Neural-network predictions for possibly hypothetical materials (not simulated directly):

| compound | symmetry | case | functional | ionization potential (IP) [eV] |
|---|---|---|---|---|
| SrHf(AsO4)2(31-1) surface | C2/m, No. 12 | from the bulk band edges | ML-r2SCAN | 7.92 |
| CeMnCl3F3 | Cc | (010) surface, from the bulk band edges | ML-r2SCAN+U+rVV10 | 7.39 |
| Li5FeF8 | Cmmm | (201) surface, from the bulk band edges | ML-HSE06 | 8.94 |
| RbH8C5Se5I6(001) surface | Pm, No. 6 | from the bulk band edges | ML-HSE06 | 5.40 |
| GdYAg2Se4(021) surface | Cmm2, No. 35 | from the bulk band edges | ML-HSE06 | 5.59 |
| Li4Sn3Se8(0001) surface | R-3m, No. 166 | from the bulk band edges | ML-r2SCAN | 4.89 |
| SrBiO2I(302) surface | Pnma, No. 62 | from the bulk band edges | ML-r2SCAN | 5.75 |
| Li2YAlS4(102) surface | I-42m, No. 121 | from the bulk band edges | ML-HSE06 | 6.49 |
| InP (indium phosphide) | P63mc, No. 186 | (11-20)-oriented surface, from the bulk band edges | ML-r2SCAN | 5.34 |
| bastnäsite lanthanum fluorocarbonate(10-12) surface | - | from the bulk band edges | ML-r2SCAN | 6.73 |
| Sr5CaSe6(10-1) surface | C2/m, No. 12 | from the bulk band edges | ML-r2SCAN+rVV10 | 4.79 |
| MnTiS3(0001) surface | R-3, No. 148 | from the bulk band edges | ML-r2SCAN | 5.02 |
| Ba3Fe2WO9(10-10) surface | P-3m1, No. 164 | from the bulk band edges | ML-r2SCAN+U | 5.47 |
| SrAcAlS4(001) surface | P21/m, No. 11 | from the bulk band edges | ML-r2SCAN+rVV10 | 3.86 |
| Mg2MnSbO6 | P1 | (100) surface, from the bulk band edges | ML-r2SCAN+U | 6.13 |
| SrSc2TiS6(20-1) surface | C2/c, No. 15 | from the bulk band edges | ML-r2SCAN+rVV10 | 5.94 |
| Y2ZnSiO6(10-14) surface | R-3, No. 148 | from the bulk band edges | ML-HSE06 | 7.43 |
| TiCuAgBi2IrO8(101) surface | P-1, No. 2 | from the bulk band edges | ML-r2SCAN | 4.24 |
| KYTi2O6(001) surface | C2/c, No. 15 | from the bulk band edges | ML-r2SCAN | 6.49 |
| Fr2K3Sc2Ga3O10(131) surface | C2, No. 5 | from the bulk band edges | ML-r2SCAN | 4.78 |
| AgInO2 (silver indium oxide) | Pna21, No. 33 | (100)-oriented surface, from the bulk band edges | ML-r2SCAN | 5.77 |
| Bi2MgPtO6 | P21/c | (010) surface, from the bulk band edges | ML-r2SCAN | 5.62 |
| Ta2O5 (tantalum pentoxide) | P1, No. 1 | (13-1)-oriented surface, from the bulk band edges | ML-HSE06 | 8.48 |
| Al2Zr2O7(110) surface | C2/c, No. 15 | from the bulk band edges | ML-HSE06 | 8.24 |